Output of a DFT surrogate for real and hypothetical materials (not simulated directly):

1. NbMgZr2C [P4/mmm]: ML-DFT-r2SCAN smallest principal plasma frequency 3.28 eV
2. Ga4Ir4Pd [I4/mmm]: ML-DFT-r2SCAN smallest principal plasma frequency 4.09 eV
3. Fe3Si5AsRh10 [P4/mmm]: ML-DFT-r2SCAN smallest principal plasma frequency 2.36 eV
4. MgTe6In5 [Cm]: ML-DFT-r2SCAN smallest principal plasma frequency 1.63 eV
5. ZrScZnGa [P1]: ML-DFT-r2SCAN smallest principal plasma frequency 2.14 eV
6. Nb5Si [Cm]: ML-DFT-r2SCAN smallest principal plasma frequency 2.88 eV
7. Al8Ge [I4/mmm]: ML-DFT-r2SCAN smallest principal plasma frequency 9.19 eV
8. Ba4Pt3Cu [Pmm2]: ML-DFT-r2SCAN smallest principal plasma frequency 2.31 eV